{"compound": "TlCu2Ag6Bi3O12", "space_group": "C2/m", "method": "ML-r²SCAN", "m_e* along c [mₑ]": 1.04}
{"compound": "Ba3Al2As4", "space_group": "Pnma, no. 62", "method": "ML-r2SCAN+rVV10", "m_e* along c [mₑ]": 1.21}
{"compound": "Na2ZnSnO4", "space_group": "P2/m, no. 10", "method": "ML-r²SCAN", "m_e* along c [mₑ]": 0.33}
{"compound": "CsNdBeTe3", "space_group": "Cmcm", "method": "ML-r2SCAN+rVV10", "m_e* along c [mₑ]": 1.10}
{"compound": "Be2ZnCrN4", "space_group": "I-42m, no. 121", "method": "ML-r²SCAN", "m_e* along c [mₑ]": 1.20}
{"compound": "Ba2PbZrO6", "space_group": "P-4m2, no. 115", "method": "ML-r²SCAN", "m_e* along c [mₑ]": 0.51}
{"compound": "B2O3", "space_group": "Cmcm, no. 63", "method": "ML-r²SCAN", "m_e* along c [mₑ]": 0.64}
{"compound": "LiAl(SO4)2", "space_group": "P21/c, no. 14", "method": "ML-r²SCAN", "m_e* along c [mₑ]": 0.57}
{"compound": "TlPb2F5", "space_group": "Cmcm, no. 63", "method": "ML-r²SCAN", "m_e* along c [mₑ]": 0.70}
{"compound": "FrSbClF3", "space_group": "Pbca, no. 61", "method": "ML-r²SCAN", "m_e* along c [mₑ]": 1.57}
{"compound": "CrW(PO4)3", "space_group": "R3c, no. 161", "method": "ML-r2SCAN+U", "m_e* along c [mₑ]": 4.8}
{"compound": "ZnCa4Te5", "space_group": "R3m, no. 160", "method": "ML-r2SCAN+rVV10", "m_e* along c [mₑ]": 0.45}
{"compound": "Cs2PdF5", "space_group": "P4/mmm, no. 123", "method": "ML-r²SCAN", "m_e* along c [mₑ]": 0.35}
{"compound": "SrMnCl4", "space_group": "I41/amd, no. 141", "method": "ML-r2SCAN+U+rVV10", "m_e* along c [mₑ]": 3.5}
{"compound": "Gd3UO6Cl3", "space_group": "P63/m, no. 176", "method": "ML-r²SCAN", "m_e* along c [mₑ]": 4.2}
{"compound": "Nd3TeO6F3", "space_group": "P63/m, no. 176", "method": "ML-r²SCAN", "m_e* along c [mₑ]": 0.57}
{"compound": "Na2AgPS4", "space_group": "I-4", "method": "ML-r²SCAN", "m_e* along c [mₑ]": 1.17}
{"compound": "KLuTe2", "space_group": "R-3m, no. 166", "method": "ML-r2SCAN+rVV10", "m_e* along c [mₑ]": 0.69}
{"compound": "BaCeMo2N6", "space_group": "Amm2", "method": "ML-r²SCAN", "m_e* along c [mₑ]": 2.17}
{"compound": "Sr2ZnAsSb", "space_group": "Cmc21, no. 36", "method": "ML-r2SCAN+rVV10", "m_e* along c [mₑ]": 0.72}
{"compound": "AlSbSe4", "space_group": "I222, no. 23", "method": "ML-r2SCAN+rVV10", "m_e* along c [mₑ]": 0.60}
{"compound": "B3AsS3", "space_group": "Cm, no. 8", "method": "ML-r²SCAN", "m_e* along c [mₑ]": 0.56}
{"compound": "AgNiF4", "space_group": "Cmmm, no. 65", "method": "ML-r2SCAN+U", "m_e* along c [mₑ]": 1.32}
{"compound": "BaMn2Cl6F4", "space_group": "Cc", "method": "ML-r2SCAN+U", "m_e* along c [mₑ]": 2.79}
{"compound": "DyY2Se2SCl3", "space_group": "Pmc21", "method": "ML-r2SCAN+rVV10", "m_e* along c [mₑ]": 1.51}
{"compound": "MgIn2Se4", "space_group": "P-42m, no. 111", "method": "ML-r2SCAN+rVV10", "m_e* along c [mₑ]": 0.199}
{"compound": "Fr3PbZn2I9", "space_group": "P-3m1, no. 164", "method": "ML-r²SCAN", "m_e* along c [mₑ]": 0.41}
{"compound": "Ba14Sr2Sb8BrCl7", "space_group": "P-1, no. 2", "method": "ML-r2SCAN+rVV10", "m_e* along c [mₑ]": 0.45}
{"compound": "AgCdGaF6", "space_group": "P-31c, no. 163", "method": "ML-r²SCAN", "m_e* along c [mₑ]": 0.53}
{"compound": "TlAgZnTe2", "space_group": "Cmme, no. 67", "method": "ML-r2SCAN+rVV10", "m_e* along c [mₑ]": 0.34}
{"compound": "HgNpSrCl6", "space_group": "P312, no. 149", "method": "ML-r2SCAN+rVV10", "m_e* along c [mₑ]": 29}
{"compound": "MgCaTiO4", "space_group": "Imma", "method": "ML-r²SCAN", "m_e* along c [mₑ]": 2.76}